Surrogate-model predictions

{"formula": "I4/mcm Ta2Ni(110) on P6/mmm SrAg5(0001)", "xc": "ML-r2SCAN+rVV10", "separation work [J m⁻²]": 2.94}
{"formula": "rutile-type IrO2(100)/α-Ta(100)", "xc": "ML-r2SCAN+rVV10", "separation work [J m⁻²]": 5.48}
{"formula": "orthorhombic LaInO3(100)/orthorhombic Na2S5(110)", "xc": "ML-r2SCAN+rVV10", "separation work [J m⁻²]": 0.69}
{"formula": "cubic TiIr3(110)/orthorhombic ZrSi(010)", "xc": "ML-r2SCAN+rVV10", "separation work [J m⁻²]": 4.75}
{"formula": "hexagonal MnAs(10-10)/hexagonal Zr(0001)", "xc": "ML-r2SCAN+rVV10", "separation work [J m⁻²]": 3.05}
{"formula": "cubic CuI(110)/orthorhombic LaInO3(100)", "xc": "ML-r2SCAN+rVV10", "separation work [J m⁻²]": 0.84}
{"formula": "P6/mmm YSi2(10-11) on P63/mmc Cd(10-10)", "xc": "ML-r2SCAN+rVV10", "separation work [J m⁻²]": 1.19}
{"formula": "W(110) on an OsB2(110) (ruthenium diboride structure) substrate", "xc": "ML-r2SCAN+rVV10", "remark": "this method has passed no lab check, and failed one on pairs that react", "ideal work of separation (W_sep) [J m⁻²]": 5.23}
{"formula": "P42/mnm GeO2(100) on Pnma GeSe(100)", "xc": "ML-r2SCAN+rVV10", "separation work [J m⁻²]": 0.32}
{"formula": "hexagonal close-packed Os(10-10)/hexagonal Hf2S(10-12)", "xc": "ML-r2SCAN+rVV10", "separation work [J m⁻²]": 4.8}
{"formula": "Ca(001) on a NbC(110) (rock salt structure) substrate", "xc": "ML-r2SCAN+rVV10", "remark": "this method has passed no lab check, and failed one on pairs that react", "ideal work of separation (W_sep) [J m⁻²]": 2.83}
{"formula": "orthorhombic PtSi(100)/high-temperature BaGeO3(001)", "xc": "ML-r2SCAN+rVV10", "remark": "this method failed a lab check: work of separation", "separation work [J m⁻²]": 1.01}